# Predictions of a model fitted to DFT

Crystal  Space group  Case  Theory  Remark  Result
In2Se2S  I41md  N replacing Se, under the most favorable growth conditions for the defect  ML-r2SCAN+rVV10 with HSE06 band edges  further charges may be stable  midgap formation energy 2.90 eV
Li2Mg2(SO4)3  Pbcn  F on O's site, in the growth that favours it most  ML-r2SCAN with HSE06 band edges  further charges may be stable  midgap formation energy 1.44 eV
Ba3Ga3As5  R-3c  As on Ga's site, in the growth that favours it most  ML-r2SCAN+rVV10 with HSE06 band edges  further charges may be stable  midgap formation energy 0.89 eV
MgZnPF  P4/nmm  Mg antisite on the Zn site, under the most favorable growth conditions for the defect  ML-r2SCAN with HSE06 band edges  further charges may be stable  midgap formation energy 0.70 eV
kesterite Ag2ZnSnTe4  -  Sb replacing Sn, under the most favorable growth conditions for the defect  ML-r2SCAN+rVV10 with HSE06 band edges  further charges may be stable  midgap formation energy 0.76 eV
Ba3Sr4O7  Immm  vacancy on the O sublattice, under the most favorable growth conditions for the defect  ML-r2SCAN with HSE06 band edges  further charges may be stable  midgap formation energy -1.07 eV
SrCuSeF  P4/nmm  vacancy on the Cu sublattice, under the most favorable growth conditions for the defect  ML-r2SCAN with HSE06 band edges  further charges may be stable  midgap formation energy -0.67 eV
KCuHgHfO4  P2/m  Mg replacing Cu  an ML model of the study of a defect (r2SCAN, against HSE06's band edges)  further charges may be stable  E_f(defect) at E_F = (E_V + E_C)/2 for the most favorable chemical potentials 2.38 eV
BiAsTe3  P21/m  Pt on As's site  an ML model of the study of a defect (r2SCAN+rVV10, against HSE06's band edges)  further charges may be stable  E_f(defect) at E_F = (E_V + E_C)/2 for the most favorable chemical potentials 0.96 eV
Sr2O(CN2)  R-3m  Li on Sr's site, in the growth that favours it most  ML-r2SCAN with HSE06 band edges  further charges may be stable  midgap formation energy 1.16 eV
MgWO4  P2/c  vanadium replacing W, under the most favorable growth conditions for the defect  ML-r2SCAN with HSE06 band edges  further charges may be stable  midgap formation energy 0.76 eV
YScO2Se  P21/m  interstitial Li atom, under the most favorable growth conditions for the defect  ML-r2SCAN with HSE06 band edges  further charges may be stable  midgap formation energy 0.05 eV